Output of a DFT surrogate for materials that may not exist (not first-principles results)

formula & method & remark & formation energy per atom (ΔE$_f$) [eV/atom] \\
\hline
amorphous Sb16Al15Ge69 & ML-r2SCAN+D3 & a learned potential made the glass & -0.27 \\
Y$_{0.54}$Al$_{0.27}$Si$_{0.19}$O$_{1.59}$ glass & ML-DFT (r2SCAN) & a learned potential made the glass & -3.46 \\
tantalum silicon titanium oxynitride glass (Si/(Ta+Si+Ti) = 0.41, Ti/(Ta+Si+Ti) = 0.04, N/(N+O) = 0.23) & ML-DFT (r2SCAN) & a learned potential made the glass & -2.42 \\
Ge$_{0.19}$Si$_{0.07}$Te$_{0.59}$Se$_{0.15}$ glass & ML-r2SCAN+D3 & a learned potential made the glass & 0.00 \\
Si$_{0.61}$Ti$_{0.26}$Sc$_{0.13}$O$_{1.94}$ glass & ML-DFT (r2SCAN) & a learned potential made the glass & -3.03 \\
germanium scandium oxynitride glass (Sc/(Ge+Sc) = 0.21, N/(N+O) = 0.19) & ML-DFT (r2SCAN) & a learned potential made the glass & -2.04 \\
Al$_{0.73}$Si$_{0.23}$Y$_{0.04}$O$_{1.61}$ glass & ML-DFT (r2SCAN) & a learned potential made the glass & -3.10 \\
amorphous Si43Y39Al18 oxynitride with 31% N & ML-DFT (r2SCAN) & a learned potential made the glass & -2.69 \\
silicon aluminum oxynitride glass (Al/(Si+Al) = 0.43, N/(N+O) = 0.08) & ML-DFT (r2SCAN) & a learned potential made the glass & -2.80 \\
glassy La-doped SiO2 (17 cation % La) & ML-DFT (r2SCAN) & a learned potential made the glass & -3.05 \\
amorphous La58S42 oxide & ML-DFT (r2SCAN) & a learned potential made the glass & -3.02 \\
Ti$_{0.64}$Si$_{0.28}$Mg$_{0.08}$O$_{1.92}$ glass & ML-DFT (r2SCAN) & a learned potential made the glass & -2.91 \\
Ga$_{0.03}$Te$_{0.8}$Se$_{0.17}$ glass & ML-r2SCAN+D3 & a learned potential made the glass & 0.07 \\
silicon lanthanum oxynitride glass (La/(Si+La) = 0.25, N/(N+O) = 0.23) & ML-DFT (r2SCAN) & a learned potential made the glass & -2.64 \\
Ge$_{0.16}$Sb$_{0.49}$Te$_{0.09}$Se$_{0.26}$ glass & ML-r2SCAN+D3 & a learned potential made the glass & -0.03 \\
silicon lanthanum yttrium oxynitride glass (La/(Si+La+Y) = 0.19, Y/(Si+La+Y) = 0.18, N/(N+O) = 0.11) & ML-DFT (r2SCAN) & a learned potential made the glass & -3.02 \\